* Y3Ge in P42/n, (110) surface: ML-r2SCAN meta-GGA CO adsorption energy using the regularized-restored SCAN (r²SCAN) functional -2.89 eV
* Sr$_2$Mg$_2$Zn$_2$B$_3$As$_4$N$_3$ in P$\bar{1}$: ML-r2SCAN meta-GGA estimated band-gap energy 1.39 eV
* Y$_3$Zr$_2$Sn$_2$Ge in Cmcm: ML-r2SCAN meta-GGA bulk resistivity at room temperature 97 micro-ohm cm
* HfNbC$_2$ in R$\bar{3}$m: ML-r2SCAN meta-GGA bulk resistivity at room temperature 20.9 micro-ohm cm
* LiNbO$_3$(11$\bar{2}$0) (R3c)/Cu$_3$VSe$_4$(110) (P$\bar{4}$3m) stack: ML-r2SCAN+rVV10 with HSE06 band edges VBO (film − the substrate) -3.43 eV
* BaF$_2$(110) (Fm$\bar{3}$m)/Dy$_2$O$_3$(110) (Ia$\bar{3}$) stack: ML-r2SCAN+rVV10 with HSE06 band edges (remark: 4f levels left out) VBO (film − the substrate) -3.08 eV
* TiCoRu₂B in P4/mmm, #123, diffusion of interstitial Ru, path: the easiest: ML-r2SCAN on a learned potential's paths migration barrier E$_m$ 0.94 eV
* ZrTe$_2$–monolayer BiOCl interface: ML-r2SCAN+rVV10 with HSE06 band edges (remark: this method failed a lab check) Φ$_{Bn}$ 0.32 eV